Estimates from a network trained on simulations:

Calculations on the cubic ErSb (100)/tetragonal GeO2 (100) interface, coincidence cell 2 with ML-r2SCAN+rVV10 with HSE06 band edges (remark: this method failed a lab check; 4f levels left out) yield a φ_Bn of -0.11 eV. Calculations on P63/mmc Dy(0001) on R-3m Sb2Te3(0001) with ML-r2SCAN+rVV10 with HSE06 band edges (remark: this method failed a lab check; 4f levels left out) yield a φ_Bn of -0.15 eV. With ML-r2SCAN+rVV10 with HSE06 band edges, we obtain for the hexagonal Ti3Se4 (10-10)/tetragonal BaZrN2 (001) interface, coincidence cell 2 (remark: this method failed a lab check) a φ_Bn of 0.25 eV. Calculations on the tetragonal NbAs (001)/trigonal CaMg2Sb2 (0001) interface with ML-r2SCAN+rVV10 with HSE06 band edges (remark: this method failed a lab check) yield a φ_Bn of 0.30 eV.